Neural-network predictions for known or invented materials (not simulated directly):

ML-hybrid DFT (HSE06) run on CaHf2N3 (space group Pnma) finished: estimated energy band gap = 0.00 eV
ML-DD-RSH-CAM with spin-orbit coupling run on ZrSnO3 (space group Pm-3m) finished: estimated energy band gap = 2.67 eV
ML-hybrid DFT (HSE06) run on MgH2CPO6 (space group P1) finished: estimated energy band gap = 5.36 eV
ML-hybrid DFT (HSE06) run on Y12Cu5Bi (space group Immm) finished: estimated energy band gap = 0.00 eV
ML-hybrid DFT (HSE06) run on Cs8Ti7PoI8O48 (space group P32) finished: estimated energy band gap = 3.30 eV
ML-hybrid DFT (HSE06) run on FeMn2SbSe5 (space group Pnma) finished: estimated energy band gap = 1.34 eV
ML-G0W0 with spin-orbit coupling run on HgZnMg2S4 (space group P2_1/c) finished: estimated energy band gap = 3.38 eV
ML-DD-r²SCANH run on Ga8Mg3Si3N14 (space group Pm) finished: estimated energy band gap = 4.55 eV
ML-hybrid DFT (HSE06) run on AuNiRh (space group I4mm) finished: estimated energy band gap = 0.00 eV
ML-hybrid DFT (HSE06) run on In2MgBr6 (space group R3) finished: estimated energy band gap = 2.74 eV
ML-hybrid DFT (HSE06) run on Rh2ZnBaN2 (space group P-4m2) finished: estimated energy band gap = 0.00 eV
ML-hybrid DFT (HSE06) run on TiLa8Sr2Si5O26 (space group P1) finished: estimated energy band gap = 5.78 eV
ML-hybrid DFT (HSE06) run on C16H14N4O2S (space group P-1) finished: estimated energy band gap = 3.26 eV
ML-G0W0 with spin-orbit coupling run on Mg4CdS5 (space group I-4) finished: estimated energy band gap = 4.79 eV
ML-hybrid DFT (HSE06) run on NpTl2Cl2Br4 (space group C2/m) finished: estimated energy band gap = 3.06 eV
ML-GW (G0W0 from r²SCAN) run on GeTa2O6 (space group C2/m) finished: estimated energy band gap = 4.06 eV
ML-hybrid DFT (HSE06) run on Cu2GaTiBTe4Se5 (space group P2_1/c) finished: estimated energy band gap = 1.24 eV
ML-hybrid DFT (HSE06) run on Cs2PbGeBr6 (space group R3) finished: estimated energy band gap = 1.99 eV
ML-hybrid DFT (HSE06) run on NpRb2I4Br2 (space group C2/m) finished: estimated energy band gap = 2.30 eV
ML-hybrid DFT (HSE06) run on ZrSc3C3O (space group Pmmm) finished: estimated energy band gap = 0.00 eV
ML-hybrid DFT (HSE06) run on TiZr7Nd8Rb8O32 (space group Cm) (remark: 4f levels left out) finished: estimated energy band gap = 4.95 eV
ML-hybrid DFT (HSE06) run on P2H27C30Br2N4F3 (space group P2_1/c) finished: estimated energy band gap = 3.86 eV
ML-hybrid DFT (HSE06) run on V5GaF24 (space group P-1) finished: estimated energy band gap = 3.05 eV
ML-hybrid DFT (HSE06) run on Y3SbO7 (space group C222_1) finished: estimated energy band gap = 4.85 eV
ML-hybrid DFT (HSE06) run on Rh5MnS8 (space group F-43m) finished: estimated energy band gap = 0.00 eV
ML-DD-RSH-CAM with spin-orbit coupling run on Ga4GeAs2S (space group P-1) finished: estimated energy band gap = 1.27 eV
ML-GW (G0W0 from r²SCAN) run on CdCu2SiSe2Te2 (space group P-1) finished: estimated energy band gap = 1.17 eV
ML-G0W0 from HSE06 with spin-orbit coupling run on Sc2Sr3GeO7 (space group I4_122) finished: estimated energy band gap = 4.53 eV
ML-hybrid DFT (HSE06) run on Al2CoSe4 (space group Pna2_1) finished: estimated energy band gap = 2.86 eV
ML-hybrid DFT (HSE06) run on MgSc2Te4 (space group Pmma) finished: estimated energy band gap = 1.07 eV
ML-G0W0 with spin-orbit coupling run on Nb2Sr2Se7 (space group Cmc2_1) finished: estimated energy band gap = 0.99 eV
ML-hybrid DFT (HSE06) run on SnInCuSe4 (space group Imma) finished: estimated energy band gap = 0.48 eV